Calculated results with some random noise added

approximate HSE06 run on bixbyite In2O3, Hf on In's site next to W on In's site (remark: Hf_In–W_In(+4) may not be converged) finished: transition level above valence band (+4/+3) = 2.29 eV
approximate HSE06 run on m-ZrO2, nearest-neighbor pair of Nb replacing a Zr atom and C substituting for O (remark: the host may rearrange around C_O–Nb_Zr(+5); C_O–Nb_Zr(+5) may not be converged) finished: transition level above valence band (+5/+3) = 2.7 eV
approximate HSE06 hybrid DFT run on 4H-carborundum in P6₃mc, hexagonal, defect pair of interstitial carbon and substitutional vanadium on the silicon site finished: donor level (0/1+) above E_v = 1.06 eV
approximate HSE06 run on monoclinic HfO2 in P21/c, Sn on Hf's site next to interstitial F (remark: Sn_Hf–F_i can rearrange into a lower defect) finished: location of ε(0/-1) above the valence band edge = 1.02 eV
approximate HSE06 run on bixbyite Sc2O3, Zr at a Sc site finished: transition level above valence band (+1/-1) = 5.53 eV
approximate HSE06 run on hafnon, HfSiO4, Si substituting for Hf adjacent to Al occupying one Si site (remark: Al_Si–Si_Hf(+1) can rearrange into a lower defect; Al_Si–Si_Hf can rearrange into a lower defect; the host may rearrange around Al_Si–Si_Hf(+1); the host may rearrange around Al_Si–Si_Hf(+2)) finished: transition level above valence band (+2/+1) = 0.67 eV
approximate HSE06 run on alpha-Al2O3, calcium in place of one aluminum atom finished: transition level for +1/0 relative to the VBM = 0.73 eV
approximate HSE06 run on zinc-blende GaAs, Te on As's site next to a vacancy of Ga finished: -1/-2 charge-state transition energy above the VBM = 0.69 eV
approximate HSE06 run on α-quartz SiO2 in P3221, nearest-neighbor pair of substitutional Mg on the Si sublattice and a Ga_Si substitution (remark: Ga_Si–Mg_Si(-3) may not be converged) finished: -2/-3 level, VBM-referenced = 4.36 eV
approximate HSE06 run on Hf0.5Zr0.5O2 in hafnia's polar orthorhombic form, with Hf and Zr in alternate (001) planes, nitrogen on the oxygen site paired with silicon substituting for hafnium finished: ε(+3/+2) − E_V = 2.08 eV
approximate HSE06 run on β-Ga2O3, nearest-neighbour pair of C on the O sublattice and one Zr atom in place of a host Ga atom (remark: C_O–Zr_Ga(+4) has rearranged away from the named sites; C_O–Zr_Ga(+4) may not be converged) finished: +4/+1 ionization level above the VBM = 2.69 eV
approximate HSE06 run on β-Si3N4 in P63/m, Ge_Si-H_i complex finished: +1/-1 thermodynamic level (from VBM) = 2.92 eV